Fe6TeO12 (C2/m), (201) surface | ML-r2SCAN | ionization energy: 6.5 eV
monoclinic Zn$_{4}$Se$_{3}$O(001) surface (P2/m) | ML-r2SCAN+rVV10 | ionization energy: 6.0 eV
trigonal ZnBe$_{5}$Te$_{6}$(20-21) surface (P3m1) | ML-r2SCAN | ionization energy: 5.4 eV
NaSiB6 (Cmcm), (131) surface | ML-r2SCAN+rVV10 | ionization energy: 4.2 eV
monoclinic Hg$_{2}$BeTe$_{3}$(110) surface (P2) | ML-r2SCAN | ionization energy: 5.3 eV
tetragonal K$_{2}$Fe$_{2}$Si$_{3}$SnO$_{12}$(212) surface (P4/mmm) | ML-r2SCAN | ionization energy: 5.2 eV
orthorhombic Ba$_{4}$Sc$_{2}$Te$_{3}$Se$_{3}$S(101) surface (Cmmm) | ML-r2SCAN | ionization energy: 4.5 eV
cubic KBaZrTaO$_{6}$(110) surface (F-43m) | ML-r2SCAN | ionization energy: 6.2 eV